Values estimated by a neural network (not first-principles results).

We ran ML-r2SCAN on the Ti(La) alloy at 700 K and found that its free energy of segregation to grain boundaries is -0.43 eV.